Machine-learning estimates, not calculations

With ML-r²SCAN+rVV10, we obtain for an AuZn(100) (Pm3̄m)/Ba₃P₁₄(010) (P2₁/c) junction (remark: this method failed a lab check: work of separation) a separation work of 0.93 J/m².